# Neural-network predictions for known or invented materials

R-3m Sb(0001) on Pnma Ca2SiO4(100) was studied in ML-r²SCAN+rVV10 with HSE06 band edges (remark: this method failed a lab check), where its electron barrier height equals 3.89 eV. the Na(100)/CaI2(0001) interface was studied in ML-r²SCAN+rVV10 with HSE06 band edges (remark: this method failed a lab check), where its electron barrier height equals 0.21 eV. Within ML-r²SCAN+rVV10 with HSE06 band edges, the CoSi2(111)/MgPSe3(0001) interface (remark: this method failed a lab check) is found to have an electron barrier height of 1.38 eV. the TaIr3(110)/Cu2ZnGeSe4(001) interface was studied in ML-r²SCAN+rVV10 with HSE06 band edges (remark: this method failed a lab check), where its electron barrier height equals 0.29 eV.